Surrogate-model predictions

| formula | theory | remark | ideal work of separation [J/m^2] |
|---|---|---|---|
| CoSi(111) [P2_13]/La2O2S(0001) [P-3m1] interface | ML-predicted r2SCAN+rVV10 | this method failed a lab check: work of separation | 1.34 |
| I4/m Hf5Te4(110) on Pm-3m SmRh(100) | ML-predicted r2SCAN+rVV10 | - | 2.35 |
| Ta2Ni(110) [I4/mcm]/Cr(110) [Im-3m] interface | ML-predicted r2SCAN+rVV10 | - | 4.3 |
| Zn(0001) [P6_3/mmc]/SrGd2O4(100) [Pnma] interface | ML-predicted r2SCAN+rVV10 | this method failed a lab check: work of separation | 0.69 |
| Ti2O3(0001) [R-3c]/As(0001) [R-3m] interface | ML-predicted r2SCAN+rVV10 | - | 1.28 |
| Hf(0001) on BeAl2O4(101) (olivine structure) | ML-predicted r2SCAN+rVV10 | this method failed a lab check: a work of adhesion's change between two substrates | 2.28 |
| Pnma BaI2(100) on P-421m BaSe3(001) | ML-predicted r2SCAN+rVV10 | - | 0.57 |
| FeNi3(100) [Pm-3m]/MgF2(100) [P4_2/mnm] interface | ML-predicted r2SCAN+rVV10 | this method failed a lab check: work of separation | 0.5 |